A fitted model's guesses for real and hypothetical materials (not first-principles results).

Within ML-r2SCAN, Pr2Ni3IrP4 (space group P-4m2) is found to have a plasma frequency of 3.3 eV. La8Co6CuRh (space group P-6) was studied in ML-r2SCAN, where its formation energy equals -0.1 eV per atom. Au3Ni8Sn3V3 (space group Cmmm, orthorhombic) was studied in ML-r2SCAN, where its bulk modulus equals 161 GPa. Within ML-r2SCAN, SiO2/HfO2 (amorphous, oxide dipole layer with Nb/Tl = 50/50) (remark: a learned potential made the glass; this method failed a lab check; the HfO2 is largely crystalline) is found to have a threshold shift of -0.64 V.